Surrogate-model predictions

| compound | system | theory | binding energy (positive if they attract) (Fermi level at the conduction band's bottom) [eV] |
|---|---|---|---|
| monoclinic HfO2 | nearest-neighbour pair of La substituting for Hf and an extra F atom between lattice sites | ML-predicted HSE06 | 0.43 |